A fitted model's guesses for known or invented materials (not simulated directly)

AuZn$_{3}$Sr$_{3}$Cs$_{10}$I$_{3}$F$_{18}$ (Fm$\bar{3}$m) by ML-r2SCAN+rVV10 → estimated E$_{g}$^dir 3.76 eV
C$_{13}$H$_{8}$Br$_{2}$FNO (P$\bar{1}$) by ML-HSE06 → estimated E$_{g}$^dir 3.44 eV
W$_{3}$Ba$_{2}$O$_{10}$ (C2/m) by ML-HSE06 → estimated E$_{g}$^dir 1.23 eV
K$_{2}$SeS$_{4}$ (P4$_{1}$2$_{1}$2) by ML-HSE06 → estimated E$_{g}$^dir 2.50 eV
OsCa$_{2}$H$_{6}$ (Fm$\bar{3}$m) by ML-r2SCAN → estimated E$_{g}$^dir 3.11 eV
ZrNaGa$_{2}$Cl$_{6}$ (Fm$\bar{3}$m) by ML-HSE06 → estimated E$_{g}$^dir 2.37 eV
MnCdKCl$_{5}$ (C2/c) by ML-r2SCAN+U+rVV10 → estimated E$_{g}$^dir 3.83 eV
Mg$_{4}$Rb$_{3}$Cs$_{3}$I$_{4}$Cl$_{10}$ (R32) by ML-HSE06 → estimated E$_{g}$^dir 4.89 eV
Li3Si2SbO8 (C2/m) by ML-r2SCAN → estimated E$_{g}$^dir 4.48 eV
PbCu$_{16}$Ba$_{3}$S$_{12}$ (Cm) by ML-r2SCAN → estimated E$_{g}$^dir 0.55 eV
CsNaCaAgF5 (Imma) by ML-HSE06 → estimated E$_{g}$^dir 4.69 eV
BiTe$_{4}$O$_{12}$ (C2/c) by ML-HSE06 → estimated E$_{g}$^dir 1.70 eV
Sr7Li13LaMg3N12 (P-1) by ML-HSE06 → estimated E$_{g}$^dir 2.53 eV
MnTi$_{6}$Li$_{3}$Na$_{9}$S$_{19}$ (C2/m) by ML-r2SCAN → estimated E$_{g}$^dir 0.49 eV
Bi$_{2}$SrRaFr$_{2}$ (P$\bar{4}$m2) by ML-HSE06 → estimated E$_{g}$^dir 1.06 eV
SnBeSr$_{2}$TeS$_{3}$ (Cm) by ML-GW (G₀W₀@HSE06) → estimated E$_{g}$^dir 2.15 eV